Estimates, from a fitted model

Columns: ML-estimated formation enthalpy [eV/atom]; ML-estimated volume per atom [Å³]; ML-estimated melting point [K]; ML-estimated thermal conductivity λ [W/(cm K)]; ML-estimated rigidity [GPa]
GdSi2, -0.61 18.6 1760 0.240 43.5
HfCu$_2$, -0.18 15.0 1439 0.237 51
Ta$_{0.7}$Sb$_{0.3}$O$_{1.02}$, -2.17 14.3 1952 0.076 71
Cs$_2$NaErBr$_6$, -2.17 36 1048 0.0051 9.3
Nb$_2$C, -0.60 13.9 2846 0.376 111
AsH$_3$ (R$\bar{3}$), 0.13 14.9 223 0.051 4.32
AgHF2, -1.38 12.5 506 0.0106 6.3
FeH$_4$NS$_2$O$_8$, -1.24 10.4 617 0.0178 18.3
P$_5$Sc$_3$Zn$_{12}$, -0.54 16.7 1244 0.087 51
Ba$_2$Ag, -0.18 45 839 0.080 7.2
BiCo$_3$O$_6$, -1.28 11.0 1455 0.0320 64
Na$_{0.04}$Li$_{0.96}$TiAg$_3$S$_4$, -0.78 22 1105 0.0072 12.8
Ce3Tm2Hg11, -0.50 24 1254 0.130 26.9
WAl1.7Sr0.3, -0.16 17.5 1929 0.120 75
Cr$_4$Al$_{11}$, -0.16 14.4 1479 0.082 76
Si$_2$As$_2$O (Cmc2$_1$), -0.85 20 1238 0.065 24.3
BaSn$_4$, -0.45 30 889 0.094 15.9
Li2Na2SeO5, -1.81 11.9 1018 0.0188 26.5
SSiO$_4$, -2.08 12.9 680 0.054 25.7
Pt3S4, -0.37 17.9 1391 0.189 40.3
Ir$_3$Te$_8$, -0.34 25 1440 0.079 54
Cs$_5$C$_5$N$_2$O$_3$F$_3$, -1.48 22 684 0.0068 7.0
NiRu$_3$, 0.03 13.0 2059 0.65 145
In$_2$CoO$_4$, -1.75 12.4 2100 0.078 60